## triclinic ZrSi$_5$H$_5$Br$_3$ in P$\bar{1}$
ML-r²SCAN+rVV10 results
band gap pressure coefficient: -84 meV/GPa

## triclinic NiNa$_4$SeO$_6$ in P$\bar{1}$
ML-r²SCAN+U results
band gap pressure coefficient: 39 meV/GPa

## monoclinic MnYP$_2$O$_8$ in P2$_1$/m
ML-r²SCAN+U results
band gap pressure coefficient: 14 meV/GPa

## trigonal AgIn$_2$AlMnF$_9$ in P312
ML-r²SCAN+U results
band gap pressure coefficient: -82 meV/GPa

## monoclinic RuNiBa$_2$O$_6$ in Cm
ML-r²SCAN results
band gap pressure coefficient: -3 meV/GPa

## Bi2PtO5 in P21/c
ML-r²SCAN results
band gap pressure coefficient: 4 meV/GPa

## Zr2TiIr3BiSb2 in #119
ML-r²SCAN results
band gap pressure coefficient: 8 meV/GPa

## monoclinic H$_{20}$C$_{19}$N$_2$O$_5$ in C2/c
ML-r²SCAN results
band gap pressure coefficient: -66 meV/GPa

## triclinic LiYPO$_5$H in P$\bar{1}$
ML-r²SCAN results
band gap pressure coefficient: 53 meV/GPa

## monoclinic GaCd$_2$AgSe$_2$Te$_2$ in Cm
ML-r²SCAN+rVV10 results
band gap pressure coefficient: 48 meV/GPa

## orthorhombic BaZr$_2$O$_{11}$Se$_2$ in Cmc2$_1$
ML-r²SCAN results
band gap pressure coefficient: 15 meV/GPa

## monoclinic Ga$_4$GeS$_7$ in Pc
ML-r²SCAN results
band gap pressure coefficient: 88 meV/GPa

## SrSe in Cmcm
ML-r²SCAN+rVV10 results
band gap pressure coefficient: -44 meV/GPa

## La(NO3)3 in P21/c
ML-r²SCAN+rVV10 results
band gap pressure coefficient: 3 meV/GPa

## triclinic C$_{10}$H$_6$N$_4$O$_5$Ag in P$\bar{1}$
ML-r²SCAN+rVV10 results
band gap pressure coefficient: -40 meV/GPa

## monoclinic PdSb$_2$F$_8$ in P2$_1$/c
ML-r²SCAN+U results
band gap pressure coefficient: -35 meV/GPa

## monoclinic CuAlO$_3$H$_2$ in P2$_1$
ML-r²SCAN results
band gap pressure coefficient: 25 meV/GPa

## tetragonal Sc$_2$Cu$_2$Ba$_3$O$_5$S$_2$ in I4/mmm
ML-r²SCAN results
band gap pressure coefficient: 42 meV/GPa

## tetragonal Au$_2$PdF$_8$ in P$\bar{4}$n2
ML-r²SCAN results
band gap pressure coefficient: -26 meV/GPa

## monoclinic SnPdBr$_4$ in Cc
ML-r²SCAN+U results
band gap pressure coefficient: -144 meV/GPa

## monoclinic K$_2$TeBr$_6$ (potassium hexabromotellurate) in P2$_1$/c
ML-r²SCAN+rVV10 results
band gap pressure coefficient: -112 meV/GPa

## TlAgSeO4 in I-4
ML-r²SCAN results
band gap pressure coefficient: -61 meV/GPa

## Ba3Y2MoO9 in P-3m1
ML-r²SCAN results
band gap pressure coefficient: -5 meV/GPa

## triclinic C$_{24}$H$_{24}$CoV$_6$O$_4$ in P$\bar{1}$
ML-r²SCAN+rVV10 results
band gap pressure coefficient: -4 meV/GPa

## TlYSe2 in P21/m
ML-r²SCAN+rVV10 results
band gap pressure coefficient: -106 meV/GPa

## cubic Sr$_4$B$_6$WO$_{16}$ in I$\bar{4}$3m
ML-r²SCAN results
band gap pressure coefficient: 7 meV/GPa

## orthorhombic Zr$_6$FeCl$_{14}$ in Cmce
ML-r²SCAN+rVV10 results
band gap pressure coefficient: -20 meV/GPa

## CdLuAgTe3 in Cmcm
ML-r²SCAN results
band gap pressure coefficient: -45 meV/GPa

## Mg3GaFe2As2O13 in Cm
ML-r²SCAN results
band gap pressure coefficient: 5 meV/GPa

## orthorhombic NbK$_5$O$_5$ in Aea2
ML-r²SCAN results
band gap pressure coefficient: 57 meV/GPa

## orthorhombic FrCdO$_3$C$_3$N$_3$ in Pnma
ML-r²SCAN results
band gap pressure coefficient: 69 meV/GPa

## trigonal TiGa$_5$Sc$_3$O$_{14}$ in P321
ML-r²SCAN results
band gap pressure coefficient: 13 meV/GPa